These calculated values have been blurred a little, so none is exact

approximate HSE06 run on α-Al2O3 [R-3c], first-neighbour pair formed by Zr at a site normally held by Al and substitutional Hf on the Al site finished: neutral-state association energy = 1.58 eV
approximate HSE06 run on bixbyite In2O3, nearest-neighbour pair of a single Hf atom replacing In and a single In vacancy (remark: the host may rearrange around Hf_In–v_In(+1)) finished: binding energy (Fermi level at mid-gap) = 0.49 eV
approximate HSE06 run on alpha-quartz SiO2 [P3221], C_Si substitutional defect paired with Sn occupying one Si site at nearest-neighbour distance finished: binding energy of the pair in charge state 0 = 0.22 eV
approximate HSE06 run on rock-salt MgO, one Li atom in place of a host Mg atom and a single B atom replacing Mg side by side finished: fixed-charge binding energy (q = -1) = 0.22 eV
approximate HSE06 run on β-Ga2O3, C substituting for O paired with a S atom occupying an O site finished: binding energy for E_F pinned at the conduction band's bottom = 0.67 eV
approximate HSE06 run on monoclinic HfO2, nearest-neighbor pair of substitutional Sc on the Hf sublattice and Lu on the Hf site (remark: the host may rearrange around Lu_Hf–Sc_Hf(+2); the host may rearrange around Sc_Hf(+1)) finished: binding energy of the +2 complex = 1.21 eV
approximate HSE06 run on wurtzite GaN [P63mc], one Li atom in place of a host Ga atom and B occupying one Ga site side by side finished: binding energy (positive if they attract) (B_Ga(0) + Li_Ga(-1) → B_Ga–Li_Ga(-1)) = 0.44 eV
approximate HSE06 run on cubic BN, C replacing a N atom next to Mg replacing a B atom finished: binding energy (positive if they attract) (Fermi level at the conduction band's bottom) = -2.1 eV
approximate HSE06 run on HfZrO4 [Pc], Y in place of one Hf atom beside a F atom occupying an O site, an ordered alloy finished: neutral binding energy = 4.78 eV
approximate HSE06 run on In0.5Ga0.5As, with In and Ga in alternate (001) planes (the real alloy is mostly random), complex of substitutional Be on the Ga sublattice and S replacing an As atom finished: pair binding energy at total charge 0 = 0.17 eV
approximate HSE06 run on wurtzite ZnO [P63mc], nearest-neighbour pair of a vacancy on the Zn sublattice and the Na-on-Zn substitution (remark: the host may rearrange around Na_Zn–v_Zn(0); a level of Na_Zn may be missing) finished: binding energy (positive if they attract) (between neutral defects) = 2.6 eV
approximate HSE06 run on silicon, one Sn atom in place of a host Si atom adjacent to Au substituting for Si finished: binding energy (positive if they attract) (Au_Si(0) + Sn_Si(0) → Au_Si–Sn_Si(0)) = 0.05 eV
approximate HSE06 run on diamond-cubic Ge [Fd-3m], C atom occupying a Ge site paired with a C_Ge substitution finished: binding energy (Fermi level at the valence band's top) = -1.15 eV
approximate HSE06 run on monoclinic ZrO2, nearest-neighbor pair of substitutional titanium on the zirconium sublattice and lanthanum in place of one zirconium atom (remark: the host may rearrange around La_Zr–Ti_Zr(+1)) finished: energy lowering upon pairing, La_Zr(0) + Ti_Zr(+1) → La_Zr–Ti_Zr(+1) = 0.87 eV
approximate HSE06 run on diamond, nearest-neighbor pair of a carbon interstitial and substitutional arsenic on the carbon sublattice finished: binding energy (positive if they attract) (As_C(+1) + C_i(0) → As_C–C_i(+1)) = 1.46 eV
approximate HSE06 run on 4H-SiC, interstitial O atom next to substitutional Mg on the Si site finished: association energy for Mg_Si(-1) + O_i(0) → Mg_Si–O_i(-1) = 1.61 eV
approximate HSE06 run on ZrSiO4 [I41/amd], vacancy of Zr next to interstitial H (remark: v_Zr(-4) may not be converged) finished: charge-conserving binding energy for v_Zr(-4) + H_i(+1) → v_Zr–H_i(-3) = 3.23 eV
approximate HSE06 run on zinc-blende CdTe, 1NN complex of a vacant Te site with a single H interstitial finished: binding energy of the complex formed via v_Te(0) + H_i(-1) → v_Te–H_i(-1) = 1.28 eV
approximate HSE06 run on ZB GaAs, Mg on Ga's site next to interstitial H finished: binding energy (positive if they attract) (Mg_Ga(-1) + H_i(-1) → Mg_Ga–H_i(-2)) = -0.13 eV
approximate HSE06 run on β-Si3N4, P on Si's site next to a vacancy of Si (remark: P_Si–v_Si can rearrange into a lower defect; v_Si(-4) may not be converged; v_Si can rearrange into a lower defect) finished: binding energy of the pair in charge state -3 = 3.13 eV
approximate HSE06 run on fluorite CaF2, 1NN complex of an interstitial F atom with Y substituting for Ca finished: binding energy (attraction positive) for Y_Ca(+1) + F_i(-1) → Y_Ca–F_i(0) = 0.37 eV
approximate HSE06 run on quartz-type GeO2, vacancy on the Ge sublattice with the F-on-O substitution as its nearest neighbour (remark: a lower state of F_O–v_Ge(+2) may be missing; F_O–v_Ge can rearrange into a lower defect; v_Ge can rearrange into a lower defect) finished: binding energy with the Fermi level at the host's own trapped hole's level = 3.97 eV
approximate HSE06 run on zinc-blende InP [F-43m], S occupying one P site with one P atom in place of a host In atom as its nearest neighbour finished: binding energy of the neutral pair = 0.91 eV
approximate HSE06 run on zircon-type HfSiO4, P on Si's site next to interstitial H finished: fixed-charge binding energy (q = +2) = 0.15 eV